Note: every value here is a machine-learned estimate of the named method's result; none was calculated or measured. Some random noise has been added.

Using estimated DFT-HSE06, we find that the sequential binding energy (energy with which the preformed neutral cluster holds one further neutral interstitial) for a single Sn4V defect in Si with interstitial sulfur attached is about 3.0 eV.
For the vacancy-dopant cluster P2V in diamond cubic silicon (Fd3̄m, cubic) with interstitial hafnium attached, the neutral-interstitial binding energy expected from estimated DFT-HSE06 is 3.5 eV.
The estimated DFT-HSE06 number for the binding energy (positive if they attract) (between neutral defects) of nickel substituting for germanium neighboring interstitial carbon in zinc-blende SiGe (ordered arrangement of the alloy atoms) is 2.0 eV.
The sequential binding energy (energy with which the preformed neutral cluster holds one further neutral interstitial) that estimated DFT-HSE06 assigns to interstitial nickel bound to a vacancy decorated with one Be on adjacent substitutional sites in diamond-cubic Ge is about 2.8 eV.
Question: For a B_i-Hf_i pair in Si, what is the binding energy (positive if they attract) (between neutral defects) in estimated DFT-HSE06? Answer: 2.0 eV.
With the estimated DFT-HSE06 functional, the trapping energy (energy released when the neutral cluster binds one more neutral interstitial) for silicon containing a single tungsten interstitial attached to a vacancy decorated with three Zn on adjacent substitutional sites works out to 2.41 eV.
